Q: What does ML-r2SCAN give for Al2InAuSc [Imm2]?
A: The Debye characteristic temperature is 320 K.

Q: What does ML-r2SCAN give for Zn5Ga8Ag6 [Immm]?
A: The Debye characteristic temperature is 192 K.

Q: What does ML-r2SCAN give for La6PdSc2 [P-62m]?
A: The Debye characteristic temperature is 178 K.

Q: What does ML-r2SCAN give for distrontium iridium tetroxide (Sr2IrO4) [I4/mmm]?
A: The Debye characteristic temperature is 418 K.

Q: What does ML-r2SCAN give for Zn27Al9NbSc11 [Pm]?
A: The Debye characteristic temperature is 400 K.

Q: What does ML-r2SCAN give for Co4GaY2LiS9 [P-4m2]?
A: The Debye characteristic temperature is 377 K.

Task: estimate the ML-r2SCAN result for Fe15Pd44B [P4/m].
Answer: Debye characteristic temperature 334 K

Task: estimate the ML-r2SCAN+rVV10 result for ZnErCsTe3 [Cmcm].
Answer: Debye characteristic temperature 163 K

Q: What does ML-r2SCAN give for Ag5V5La2 [Pmmm]?
A: The Debye characteristic temperature is 263 K.

Task: estimate the ML-r2SCAN result for Pt5Ni2CoGa10 [P1].
Answer: Debye characteristic temperature 290 K

Q: What does ML-r2SCAN give for AlRh4Hf3 [P4/mmm]?
A: The Debye characteristic temperature is 241 K.

Q: What does ML-r2SCAN give for Sc4AuGeC2 [P-6m2]?
A: The Debye characteristic temperature is 408 K.

Task: estimate the ML-r2SCAN result for Co12HoB6 [R-3m].
Answer: Debye characteristic temperature 583 K

Task: estimate the ML-r2SCAN result for CuCaN [C2/c].
Answer: Debye characteristic temperature 429 K

Q: What does ML-r2SCAN give for Ca3Ag3P [Cmcm]?
A: The Debye characteristic temperature is 248 K.

Task: estimate the ML-r2SCAN result for Sc2GeO5 [I41/amd].
Answer: Debye characteristic temperature 621 K

Task: estimate the ML-r2SCAN result for PtSrSb [Pnma].
Answer: Debye characteristic temperature 233 K

Q: What does ML-r2SCAN give for Ti3AgAu2 [P4/mmm]?
A: The Debye characteristic temperature is 306 K.

Task: estimate the ML-r2SCAN result for Ca2Zn3Sb2O2 [I4/mmm].
Answer: Debye characteristic temperature 295 K

Q: What does ML-r2SCAN give for Ni9CuIn3Al6Zr3 [P-42m]?
A: The Debye characteristic temperature is 416 K.

Q: What does ML-r2SCAN+rVV10 give for SnInSe2 [R-3m]?
A: The Debye characteristic temperature is 204 K.

Q: What does ML-r2SCAN+rVV10 give for ZnAg2Cs2As2 [C2/m]?
A: The Debye characteristic temperature is 128 K.

Task: estimate the ML-r2SCAN result for NiIr8 [I4/mmm].
Answer: Debye characteristic temperature 420 K

Q: What does ML-r2SCAN give for UGa7Cu14Ni14Os2 [P-62m]?
A: The Debye characteristic temperature is 364 K.

Task: estimate the ML-r2SCAN result for Pt21Sn14Al11Y3 [Cmmm].
Answer: Debye characteristic temperature 262 K

Q: What does ML-r2SCAN+rVV10 give for BaIn4Se7 [Pc]?
A: The Debye characteristic temperature is 154 K.

Task: estimate the ML-r2SCAN result for Rh2Zn9Al4Sc6Y3 [Immm].
Answer: Debye characteristic temperature 389 K

Q: What does ML-r2SCAN give for Au6Ga2Zn3MnLa3 [P4mm]?
A: The Debye characteristic temperature is 179 K.

Q: What does ML-r2SCAN give for Sr3Al2SnSi [P6422]?
A: The Debye characteristic temperature is 307 K.

Task: estimate the ML-r2SCAN result for IrMg2O4 [P4/mmm].
Answer: Debye characteristic temperature 436 K

Q: What does ML-r2SCAN give for Tl2CuF4 [P21/c]?
A: The Debye characteristic temperature is 162 K.

Q: What does ML-r2SCAN+rVV10 give for Ta4CdCo2S12 [C2/m]?
A: The Debye characteristic temperature is 234 K.